Approximate values: calculated results with some random noise added.

In the case of the β-AlIn0.25Ga0.75O3/β-(Al0.75In0.25)2O3 heterojunction (substrate: β-Ga2O3(001)), the conduction-band edge of β-Al1.5In0.5O3 above that of β-AlIn0.25Ga0.75O3 from approximate dielectric-dependent hybrid + spin-orbit coupling is about 0.2 eV.
The entry for La on Hf's site next to La on Hf's site in HfO2 (Pca21) (remark: the host may rearrange around La_Hf–La_Hf(+2); the host may rearrange around La_Hf–La_Hf(+1)) records the approximate DFT-HSE06 E_CBM - E(+2/+1) as about 5.7 eV.
For reference, the approximate r²SCAN (VASP, unrelaxed, k points: 2) E_seg relative to the bulk for the B-on-Si defect in atomic layer 5 (site 2, next to 4 Si atoms) of the Si/amorphous Ti0.50Si0.50 junction, sample 10 is about -0.32 eV.
Result for Pnma LaAsTe(101) on Fd-3m La2Hf2O7(110), approximate r²SCAN+rVV10 with HSE06 band edges level, valence-band edge of LaAsTe above that of La2Hf2O7: 3.5 eV.
The approximate r²SCAN+rVV10 with HSE06 band edges data give the conduction-band edge of PtSSe above that of MgPSe3 for a PtSSe/MgPSe3 van der Waals heterostructure as -0.26 eV.
According to approximate DFT-r2SCAN, the metastable E(+2/+1) - E_VBM for O-site S in β-Ga2O3 (C2/m) equals about 0.54 eV.
For substitutional Te next to substitutional Zn in diamond cubic Si, the binding energy Eb (> 0 is attractive) for neutral pair from neutral constituents at the approximate DFT-HSE06 level of theory is about 2.8 eV.
The approximate HSE06 + spin-orbit coupling prediction for the valence-band edge of In0.6875Al0.3125As0.125Sb0.875 above that of In0.625Ga0.375As0.4375Sb0.5625 of In0.6875Al0.3125As0.125Sb0.875/In0.625Ga0.375As0.4375Sb0.5625 on In0.5Ga0.5Sb(001) (remark: a layer has next to no gap) is -0.1 eV.
For a Σ9(221) grain boundary in Ir with O in hole 1, approximate DFT-r2SCAN gives the E_seg per defect as -0.39 eV.
At the approximate DFT-HSE06 level, the binding energy Eb (> 0 is attractive) for neutral pair from neutral constituents for Ga-site Li next to Ga-site Sn in wurtzite GaN (P63mc) is about 3.25 eV.
The short answer is that the approximate DFT-HSE06 energy of the interstitial configuration in the interior of the Si0.25Ge0.75 layer, measured from the primary interface site for interstitial hydrogen at the interface of germanium grown on (001)-oriented Si0.25Ge0.75 (2D concentration of 1.59×10¹⁴ atoms per cm²) (remark: the alloy is an ordered stand-in) is -0.1 eV.
